Machine-learning estimates, not calculations

P213 RhSi(100) on I4/mmm Ca4As2O(001) by ML-predicted r²SCAN+rVV10 (remark: this method failed a lab check: work of separation) -> work of separation (WoS) 1.9 J/m²
orthorhombic FeAl$_6$ (001) covered by rhombohedral Sb (0001) by ML-predicted r²SCAN+rVV10 -> work of separation (WoS) 1 J/m²
R-3 CrBr3(0001) on Fm-3m Mg2Sn(111) by ML-predicted r²SCAN+rVV10 -> work of separation (WoS) 0.3 J/m²
hexagonal NbN (10-10) covered by L21 Co$_2$MnGe (100) by ML-predicted r²SCAN+rVV10 -> work of separation (WoS) 3.7 J/m²
P42/mnm MgSb2O6(100) on F-43m CdTe(100) by ML-predicted r²SCAN+rVV10 -> work of separation (WoS) 0.5 J/m²
I4/mmm TaNi2(112) on P63/mmc Ta2GaC(0001) by ML-predicted r²SCAN+rVV10 -> work of separation (WoS) 5.1 J/m²
cubic Ca (111) covered by hexagonal Cr$_2$AlC (0001) by ML-predicted r²SCAN+rVV10 -> work of separation (WoS) 2.5 J/m²
monoclinic Ba$_2$TiO$_4$ (001) covered by hexagonal Ti$_2$InN (0001) by ML-predicted r²SCAN+rVV10 (remark: this method failed a lab check: work of separation) -> work of separation (WoS) 1.4 J/m²
hexagonal LiPd (10-11) covered by hexagonal Tm (0001) by ML-predicted r²SCAN+rVV10 -> work of separation (WoS) 2.6 J/m²
B1 NaI (110) covered by hexagonal WC (10-10) by ML-predicted r²SCAN+rVV10 (remark: this method failed a lab check: work of separation) -> work of separation (WoS) 0.4 J/m²
tetragonal Rb$_2$CaH$_4$ (001) covered by cubic CaS (100) by ML-predicted r²SCAN+rVV10 -> work of separation (WoS) 0.2 J/m²
hexagonal YSi$_2$ (10-11) covered by cubic Laves phase NdMg$_2$ (111) by ML-predicted r²SCAN+rVV10 -> work of separation (WoS) 2 J/m²
K2NiF4-type Ba$_2$ZrS$_4$ (001) covered by hexagonal Tc (0001) by ML-predicted r²SCAN+rVV10 (remark: this method failed a lab check: work of separation) -> work of separation (WoS) 1.6 J/m²
F-43m GaAs(100) on F-43m VFeSb(100) by ML-predicted r²SCAN+rVV10 -> work of separation (WoS) 2.5 J/m²
I4/m Ti4O5(100) on Pm-3m Pd3Sn(100) by ML-predicted r²SCAN+rVV10 -> work of separation (WoS) 3 J/m²
Cd (0001)/CaWO$_4$ (112) by ML-predicted r²SCAN+rVV10 (remark: this method failed a lab check: a work of adhesion's change between two substrates) -> interfacial cleavage energy 0.4 J/m²
CuAu(101) on TiSi2(010) (C54 structure) by ML-predicted r²SCAN+rVV10 (remark: this method has passed no lab check, and failed one on pairs that react) -> interfacial cleavage energy 2.9 J/m²
Pnma TiB(101) on P6/mmm LaZn5(10-10) by ML-predicted r²SCAN+rVV10 -> work of separation (WoS) 3.2 J/m²
hexagonal BN (0001) covered by cubic YH$_2$ (111) by ML-predicted r²SCAN+rVV10 (remark: this method failed a lab check: work of separation) -> work of separation (WoS) 0.3 J/m²
P63/mmc Pm(0001) on F-43m CdTe(111)A by ML-predicted r²SCAN+rVV10 (remark: this method failed a lab check: work of separation) -> work of separation (WoS) 1.9 J/m²
monoclinic La$_2$SiO$_5$ (100) covered by cubic NaF (100) by ML-predicted r²SCAN+rVV10 -> work of separation (WoS) 0.8 J/m²
tetragonal CoGa$_3$ (111) covered by cubic Laves phase YNi$_2$ (111) by ML-predicted r²SCAN+rVV10 -> work of separation (WoS) 3.1 J/m²
cubic BeSe (100) covered by tetragonal Pd$_4$Se (001) by ML-predicted r²SCAN+rVV10 (remark: this method failed a lab check: work of separation) -> work of separation (WoS) 2.1 J/m²
Sc (0001)/CdF$_2$ (111) by ML-predicted r²SCAN+rVV10 (remark: this method failed a lab check: a work of adhesion's change between two substrates) -> interfacial cleavage energy 3.8 J/m²
orthorhombic V$_3$B$_4$ (110) covered by rhombohedral Ni$_3$Se$_2$ (10-11) by ML-predicted r²SCAN+rVV10 -> work of separation (WoS) 2.5 J/m²
hexagonal CdS (10-10) covered by cubic MgAg (111) by ML-predicted r²SCAN+rVV10 (remark: this method failed a lab check: work of separation) -> work of separation (WoS) 1.2 J/m²
SiC (100) [F-43m] covered by hexagonal Mg (10-10) by ML-predicted r²SCAN+rVV10 (remark: this method failed a lab check: work of separation) -> work of separation (WoS) 3.4 J/m²
orthorhombic KAuO$_2$ (010) covered by α-Al (100) by ML-predicted r²SCAN+rVV10 (remark: this method failed a lab check: work of separation) -> work of separation (WoS) 0.2 J/m²
tetragonal PrOBr (001) covered by tetragonal FePt (001) by ML-predicted r²SCAN+rVV10 (remark: this method failed a lab check: work of separation) -> work of separation (WoS) 0.7 J/m²
orthorhombic perovskite YScO$_3$ (100) covered by cubic Li$_2$Te (110) by ML-predicted r²SCAN+rVV10 -> work of separation (WoS) 0.9 J/m²
Ga (010)/KTaO$_3$ (110) by ML-predicted r²SCAN+rVV10 (remark: this method failed a lab check: a work of adhesion's change between two substrates) -> interfacial cleavage energy 0.8 J/m²
Pnnm Zr2Se(010) on F-43m GaSb(110) by ML-predicted r²SCAN+rVV10 (remark: this method failed a lab check: work of separation) -> work of separation (WoS) 1.9 J/m²